Wherever a method is named below, the value is a machine-learned estimate of what it would give, not a calculation or measurement. Some random noise has been added.

Applied to the ZrGe/Ge(111) interface with arsenic substituting for Ge (remark: an idealized interface), estimated DFT-r2SCAN gives the interface segregation energy as -1.7 eV.
The best-site segregation energy for a substitutional indium atom at the interface between TiB (relaxed from COD 9008946) and Si(100) (remark: an idealized interface), according to estimated DFT-r2SCAN, is -1.7 eV.
What does estimated DFT-r2SCAN give for the solute segregation energy (energy with the dopant at its preferred interface site less that with it in the semiconductor) of NbS (relaxed from COD 1539266) on Si(100) with the Au_i defect at the interface (remark: an idealized interface)? -2.01 eV.
Question: For substitutional phosphorus at an interface site in the NbNi₃/Si(100) stack (remark: an idealized interface), what is the solute segregation energy (energy with the dopant at its preferred interface site less that with it in the semiconductor) in estimated DFT-r2SCAN? Answer: -0.7 eV.
We consider ruthenium at an interstitial site at the plane of contact between Tl and Ge(110) (remark: an idealized interface), for which the estimated DFT-r2SCAN interfacial segregation energy (energy at the preferred interface site, taking the semiconductor interior as zero) is about -1.22 eV.
